crystal; space group; theory; result
Ga5Si4Ir; P4/mmm; ML-r²SCAN; states at Fermi level with spin-orbit coupling 0.31 per eV per atom
NbRh2Zn; P4/mmm; ML-r²SCAN; reflectance (450 nm) 55 %